rhombohedral silver lead tin bromide (Ag2PbSnBr6) [R-3, no. 148] | ML-r²SCAN+rVV10 | vibrational free energy (100 K): 0.5 meV/atom
hexagonal intermetallic Hf6ZnGa2 [P-62m, no. 189] | ML-r²SCAN | states at Fermi level with spin-orbit coupling: 0.79 per eV per atom
triclinic zirconium vanadium lutetium carbide (Zr7V8LuC16) [P-1, no. 2] | ML-PBEsol | magnetisation: 0.016 T
Ca2BeSi2O7 [P-421m], (110) surface | ML-r²SCAN | tensile surface stress averaged over directions: 0.57 N/m